# Neural-network predictions

| Formula | Space group | Method | Long-wavelength Δn |
|---|---|---|---|
| Ba4CaTeO8 | P1 | ML-r2SCAN+rVV10 shifted to the HSE06 gap | 0.0193 |